Output of a DFT surrogate for materials that may not exist

ML-r²SCAN + SOC run on ordered Ba0.5Sr0.5AgN (P-3m1) finished: r2SCAN band gap with spin-orbit coupling = 0.42 eV